ML estimates for possibly hypothetical materials (not calculations).

BiTe2 [C2/m, No. 12], neutral Te-site vacancy, Te-rich growth conditions by ML-r2SCAN+rVV10 → defect formation energy 0.70 eV